A fitted model's guesses

Calculations on a single Ag ↔ Te site swap in orthorhombic Ba4Ag4Si2Te9 (No. 55) (charge: 0) with ML-r2SCAN+rVV10 yield an energy to exchange two nearby atoms of 2.28 eV.
With ML-DFT-r2SCAN, we obtain for a single Zn ↔ Cu site swap in monoclinic ZnCu2Si4SeO13 (No. 11) (charge: 0) an energy to exchange two nearby atoms of 0.69 eV.
Calculations on a single Mg ↔ Ni site swap in hexagonal MgNi3Al2 (No. 181) (charge: 0) with ML-DFT-r2SCAN yield an energy to exchange two nearby atoms of 1.51 eV.
Calculations on S and Ag on each other's sites in Y2Ag2SeS3 (Cm) (charge: 0) with ML-r2SCAN+rVV10 yield an energy to exchange two nearby atoms of 2.74 eV.
With ML-DFT-r2SCAN, we obtain for a single Cr ↔ Zn site swap in orthorhombic Zn3CrN4 (No. 31) (charge: 0) an energy to exchange two nearby atoms of 2.29 eV.
Calculations on a single Ba ↔ Y site swap in monoclinic BaY2O4 (barium yttrium oxide) (No. 12) (charge: 0) with ML-r2SCAN+rVV10 yield an energy to exchange two nearby atoms of 2.03 eV.
With ML-DFT-r2SCAN, we obtain for a single Si ↔ Nb site swap in cubic NbGe32Si31 (No. 215) (charge: 0) an energy to exchange two nearby atoms of 1.42 eV.
With ML-DFT-r2SCAN, we obtain for a single N ↔ P site swap in orthorhombic Ga2PN3 (No. 36) (charge: 0) an energy to exchange two nearby atoms of 7.43 eV.
Calculations on P and C on each other's sites in KHf(CO3)(PO4) (P21) (charge: 0) with ML-DFT-r2SCAN yield an energy to exchange two nearby atoms of 2.78 eV.
Calculations on a single P ↔ Sb site swap in monoclinic SbPO4 (antimony(III) phosphate) (No. 14) (charge: 0) with ML-DFT-r2SCAN yield an energy to exchange two nearby atoms of 3.96 eV.
Calculations on a single Mn ↔ As site swap in tetragonal MnCo2As (No. 129) (charge: 0) with ML-r2SCAN+rVV10 yield an energy to exchange two nearby atoms of 2.07 eV.
With ML-DFT-r2SCAN, we obtain for a single Mg ↔ Te site swap in monoclinic Mg2Zn4Te3O3 (No. 9) (charge: 0) an energy to exchange two nearby atoms of 5.35 eV.
With ML-DFT-r2SCAN, we obtain for a single H ↔ C site swap in triclinic C12H12Cl3NO2 (No. 2) (charge: 0) an energy to exchange two nearby atoms of 0.81 eV.
Calculations on a single Ni ↔ Rh site swap in tetragonal SrNiRhSn2 (No. 129) (charge: 0) with ML-DFT-r2SCAN yield an energy to exchange two nearby atoms of 0.38 eV.
With ML-DFT-r2SCAN, we obtain for a single Co ↔ Sr site swap in trigonal Sr2Ca5In6CoAu6 (No. 164) (charge: 0) an energy to exchange two nearby atoms of 2.34 eV.
With ML-DFT-r2SCAN, we obtain for a single Rh ↔ Sr site swap in orthorhombic SrRh2O4 (No. 62) (charge: 0) an energy to exchange two nearby atoms of 4.08 eV.
With ML-DFT-r2SCAN, we obtain for a single Al ↔ Ca site swap in orthorhombic Ca5Al2 (No. 72) (charge: 0) an energy to exchange two nearby atoms of 1.97 eV.
With ML-r2SCAN+rVV10, we obtain for As and Ho on each other's sites in Ho9Te2AsAu2SeS3 (P4mm) (charge: 0) an energy to exchange two nearby atoms of 5.84 eV.
With ML-DFT-r2SCAN, we obtain for Al and In on each other's sites in InAl2As3 (Cmc21) (charge: 0) an energy to exchange two nearby atoms of 0.05 eV.
With ML-DFT-r2SCAN, we obtain for Cd and Hg on each other's sites in Mg2HgCdS4 (I-42m) (charge: 0) an energy to exchange two nearby atoms of -0.05 eV.
Calculations on a single O ↔ Tc site swap in rhombohedral RaTcO3 (No. 166) (charge: 0) with ML-DFT-r2SCAN yield an energy to exchange two nearby atoms of 8.38 eV.
With ML-DFT-r2SCAN, we obtain for a single Ru ↔ Sb site swap in orthorhombic Ce3Cu3Sb4Ru2 (No. 66) (charge: 0) an energy to exchange two nearby atoms of 2.27 eV.
With ML-DFT-r2SCAN, we obtain for a single Ti ↔ V site swap in cubic TiV2S7 (No. 205) (charge: 0) an energy to exchange two nearby atoms of 0.48 eV.
Calculations on a single Ga ↔ Mn site swap in orthorhombic Mn2GaB2 (No. 65) (charge: 0) with ML-DFT-r2SCAN yield an energy to exchange two nearby atoms of 2.27 eV.